Approximate values from a learned model for possibly hypothetical materials (not first-principles results).

ML-r²SCAN with HSE06's shift run on glassy Al2O3–La2O3 (82 mol% Al2O3, 18 mol% La2O3) (remark: a learned potential made the glass; this method failed a lab check) finished: predicted Tauc gap = 6.24 eV
ML-r²SCAN with HSE06's shift run on glassy Ge39As61 (at.%) (remark: a learned potential made the glass; this method failed a lab check) finished: predicted Tauc gap = 0.63 eV
ML-r²SCAN with HSE06's shift run on amorphous Si38Cu31Mg20Fe11 oxide (remark: a learned potential made the glass; this method failed a lab check) finished: predicted Tauc gap = 4.13 eV
ML-r²SCAN with HSE06's shift run on amorphous Al58Rb23Si10P9 oxide (remark: a learned potential made the glass; this method failed a lab check) finished: predicted Tauc gap = 5.67 eV
ML-r²SCAN with HSE06's shift run on amorphous Ge53Sn26Ta21 (remark: a learned potential made the glass; this method failed a lab check) finished: predicted Tauc gap = 1.03 eV
ML-r²SCAN with HSE06's shift run on amorphous In30S70 (remark: a learned potential made the glass; this method failed a lab check) finished: predicted Tauc gap = 1.91 eV
ML-r²SCAN with HSE06's shift run on glassy Sb61Se7S32 (at.%) (remark: a learned potential made the glass; this method failed a lab check) finished: predicted Tauc gap = 0.59 eV
ML-r²SCAN with HSE06's shift run on amorphous Al50In11Se9Te30 (remark: a learned potential made the glass; this method failed a lab check) finished: predicted Tauc gap = 1.37 eV
ML-r²SCAN with HSE06's shift run on glassy Si6Sb40Te30Se24 (at.%) (remark: a learned potential made the glass; this method failed a lab check) finished: predicted Tauc gap = 0.87 eV
ML-r²SCAN with HSE06's shift run on glassy P22Te38S40 (at.%) (remark: a learned potential made the glass; this method failed a lab check) finished: predicted Tauc gap = 0.95 eV
ML-r²SCAN with HSE06's shift run on glassy Ge11As34Te55 (at.%) (remark: a learned potential made the glass; this method failed a lab check) finished: predicted Tauc gap = 0.69 eV
ML-r²SCAN with HSE06's shift run on glassy (ZrO2)0.491(La2O3)0.198(SiO2)0.311 (remark: a learned potential made the glass; this method failed a lab check) finished: predicted Tauc gap = 5.48 eV